# ML estimates for materials that may not exist (not first-principles results)

Crystal  Symmetry  Case  Method  Remark  Result
ordered Sr2Sb0.5As0.5  No. 15  -  ML-HSE06  -  estimated Eg 0.00 eV
LiGe2Mg3O8  No. 160  -  ML-HSE06  -  estimated Eg 2.20 eV
InN/In0.25Al0.125Ga0.625N on GaN(10−10)  -  -  ML-HSE06 with spin–orbit coupling  this method failed a lab check  conduction band offset Ec(second layer) − Ec(first layer) 0.81 eV
BaMg2Sn6S9  Pc  -  ML-r2SCAN and r2SCAN+rVV10  -  ε∞ 8.4
Ac8Rh2Cu3  No. 12  -  ML-r²SCAN  -  plasma energy ħω_p 2.25 eV
1L MoS2/1T-TaS2  -  -  ML-r2SCAN+rVV10 with HSE06 band edges  this method failed a lab check  barrier height ΦBn 1.06 eV
Ag  Fm-3m  dilute Sc solute  ML-r²SCAN  -  solution energy referenced to the solute's elemental chemical potential -0.50 eV
a-SiO2/a-HfO2 heterostructure with a ternary oxide interlayer of 50 cation% Be and 50 cation% V  -  -  ML-r²SCAN  a learned potential made the glass; this method failed a lab check; the HfO2 is largely crystalline  Vt shift -0.007 V
Ge(110) covered by TiPt8  -  -  ML-r2SCAN with HSE06 band edges  this method failed a lab check  barrier height ΦBn 0.63 eV
Ba3BeTe2S3  P63/mcm  -  ML-r2SCAN+rVV10  -  K0 35.5 GPa
SiC  R3m  Al on Si's site  ML-HSE06  further charges may be stable  (-/0) CTL above the VBM 0.33 eV
Ti2Co4Ga3  No. 164  -  ML-r²SCAN  -  G 84 GPa
PaTaO5  No. 57  -  ML-r2SCAN+U  -  G 76 GPa
C11H12O7W  No. 11  -  ML-HSE06  -  estimated Eg 3.75 eV
Ba2P2Se6  No. 14  As-for-Se substitution (AsSe)  ML-r2SCAN+rVV10 with HSE06 band edges  further charges may be stable  (-/0) CTL above the VBM 1.36 eV
Zr8CN3 (20-1) surface  No. 12  -  ML-RPBE  -  DFT (RPBE) adsorption energy for N* -2.44 eV
a-Ga67Sb27Al6  -  -  ML-r2SCAN+D3  a learned potential made the glass  formation energy per atom -0.32 eV atom⁻¹
V3O5 (010) surface  No. 12  -  ML-r2SCAN+U  -  surface energy 1.31 J/m^2
YCuTe2  No. 156  Ni-for-Y substitution (NiY)  ML-r2SCAN+rVV10 with HSE06 band edges  further charges may be stable  (0/+) CTL above the VBM 0.01 eV
PbBi3 (10-12) surface  No. 164  -  ML-r²SCAN  -  ΔE_O* (r2SCAN) 0.99 eV
Ni3Sn4(20-1) (C2/m)/Gd2O3(110) (Ia-3)  -  -  ML-r2SCAN+rVV10 with HSE06 band edges  this method failed a lab check; 4f levels left out  barrier height ΦBn 1.96 eV
AgScSe2  No. 2  -  ML-r2SCAN+rVV10  -  electron effective mass m* 0.86 m_0
AlGaAs2(110) covered by CoGa3  -  -  ML-r2SCAN with HSE06 band edges  this method failed a lab check  barrier height ΦBn 0.94 eV
NiSb2(101) (Pnnm) with a Ru2Si(001) (Pnma) overlayer  -  -  ML-r2SCAN+rVV10  this method failed a lab check  work of separation 2.52 J/m^2